A fitted model's guesses for materials that may not exist (not first-principles results)

ML-r²SCAN run on Ba1 Ca9 F15 N3 Ru1 in Pbcm finished: Poisson ratio = 0.29
ML-r²SCAN run on B12 Ba4 Co6 Cu6 Mg3 Sr2 in P4/mmm finished: Poisson ratio = 0.25
ML-r²SCAN run on Ni7 Y3 Zn2 in R-3m finished: Poisson ratio = 0.31
ML-r²SCAN run on Ca1 Hg1 Pt2 in R-3m finished: Poisson ratio = 0.33
ML-r²SCAN run on Sr3In7Ga4 in C2/m finished: Poisson ratio = 0.29
ML-r²SCAN run on Ba1 O4 Zn5 in P4/mmm finished: Poisson ratio = 0.34
ML-r²SCAN run on Ca1 Pd3 Ti2 in P4/mmm finished: Poisson ratio = 0.35
ML-r²SCAN run on Al3Au in Pm-3n finished: Poisson ratio = 0.31
ML-r²SCAN run on In1 N3 Ti4 in I4mm finished: Poisson ratio = 0.25
ML-r²SCAN run on Co1 La4 Sc2 Si3 Ta2 in Imm2 finished: Poisson ratio = 0.28
ML-r2SCAN+rVV10 run on CuC10N3H9Cl2 in C2 finished: Poisson ratio = 0.31
ML-r2SCAN+rVV10 run on Ag16 F48 Ge1 Si7 in R-3 finished: Poisson ratio = 0.41